ML estimates:

[ML-r2SCAN+rVV10] film of In(101) on O-terminated PtCoO2(01−11) (remark: this method failed a lab check): work of separation = 1.96 J m⁻²
[ML-r2SCAN+rVV10] film of Pt(111) on Mo2B(101) (remark: this method failed a lab check): work of separation = 4.98 J m⁻²
[ML-r2SCAN+rVV10] film of Fe(110) on InTaO4(−111) (remark: this method failed a lab check): work of separation = 1.89 J m⁻²
[ML-r2SCAN+rVV10] Cu(001) on ZrO2(210) (polar orthorhombic hafnia structure) (remark: this method failed a lab check): work of separation = 1.19 J m⁻²
[ML-r2SCAN+rVV10] Ce(111) on WB(112) (α-MoB structure) (remark: this method failed a lab check): work of separation = 3.55 J m⁻²
[ML-r2SCAN+rVV10] film of Al(001) on KBr(001) (remark: this method failed a lab check): work of separation = 0.25 J m⁻²
[ML-r2SCAN+rVV10] film of Pb(111) on AlF3(11−20) (remark: this method failed a lab check): work of separation = 0.20 J m⁻²
[ML-r2SCAN+rVV10] film of Ni(111) on MoC(10−11) (remark: this method failed a lab check): work of separation = 4.10 J m⁻²
[ML-r2SCAN+rVV10] film of Zn(0001) on W2B(101) (remark: this method failed a lab check): work of separation = 3.20 J m⁻²
[ML-r2SCAN+rVV10] film of Au(111) on RuB2(110) (remark: this method failed a lab check): work of separation = 2.66 J m⁻²
[ML-r2SCAN+rVV10] film of Fe(110) on NiSi2(110) (remark: this method failed a lab check): work of separation = 4.00 J m⁻²
[ML-r2SCAN+rVV10] film of Pb(001) on B-terminated Ta2B(001) (remark: this method failed a lab check): work of separation = 1.67 J m⁻²
[ML-r2SCAN+rVV10] Al(111) on Sb2O3(100) (valentinite structure) (remark: this method failed a lab check): work of separation = 0.30 J m⁻²
[ML-r2SCAN+rVV10] film of Ag(111) on corundum-structured Ga2O3(01−12) (remark: this method failed a lab check): work of separation = 1.05 J m⁻²
[ML-r2SCAN+rVV10] film of Bi(0001) on B-terminated TiB2(0001) (remark: this method failed a lab check): work of separation = 1.45 J m⁻²
[ML-r2SCAN+rVV10] Ni(111) on TaB(101) (CrB structure) (remark: this method failed a lab check): work of separation = 4.55 J m⁻²
[ML-r2SCAN+rVV10] film of Ta(110) on MgWO4(010) (remark: this method failed a lab check): work of separation = 1.58 J m⁻²
[ML-r2SCAN+rVV10] film of Au(111) on Ta2O5(110) (remark: this method failed a lab check): work of separation = 0.74 J m⁻²
[ML-r2SCAN+rVV10] film of Cu3Au(111) on TiSi-terminated Ti5Si3(0001) (remark: this method failed a lab check): work of separation = 2.98 J m⁻²
[ML-r2SCAN+rVV10] film of Tl(0001) on NaCl(001) (remark: this method failed a lab check): work of separation = 0.26 J m⁻²
[ML-r2SCAN+rVV10] film of Cd(0001) on KCl(001) (remark: this method failed a lab check): work of separation = 0.27 J m⁻²
[ML-r2SCAN+rVV10] film of CuAu(101) on Al-terminated Ti2AlC(0001) (remark: this method failed a lab check): work of separation = 2.96 J m⁻²
[ML-r2SCAN+rVV10] film of CuZn(110) on YTaO4(010) (remark: this method failed a lab check): work of separation = 0.53 J m⁻²
[ML-r2SCAN+rVV10] film of Ag(001) on NbN(110) (remark: this method failed a lab check): work of separation = 2.08 J m⁻²
[ML-r2SCAN+rVV10] film of Al(111) on baddeleyite-structured ZrO2(111) (remark: this method failed a lab check): work of separation = 1.03 J m⁻²
[ML-r2SCAN+rVV10] CuPd(110) on SnO(001) (litharge structure) (remark: this method failed a lab check): work of separation = 1.78 J m⁻²
[ML-r2SCAN+rVV10] film of Ca(111) on Zr-terminated Zr2SnC(0001) (remark: this method failed a lab check): work of separation = 2.12 J m⁻²
[ML-r2SCAN+rVV10] Sb(0001) on RuO2(100) (rutile structure) (remark: this method failed a lab check): work of separation = 0.81 J m⁻²
[ML-r2SCAN+rVV10] film of Ca(001) on Al-terminated Ti2AlN(0001) (remark: this method failed a lab check): work of separation = 1.53 J m⁻²
[ML-r2SCAN+rVV10] Ni(001) on LiYF4(112) (scheelite structure) (remark: this method failed a lab check): work of separation = 0.66 J m⁻²
[ML-r2SCAN+rVV10] film of RuAl(110) on MgAl2O4(001) (remark: this method failed a lab check): work of separation = 0.86 J m⁻²
[ML-r2SCAN+rVV10] Pb(001) on NaCl(110) (rock salt structure) (remark: this method failed a lab check): work of separation = 0.26 J m⁻²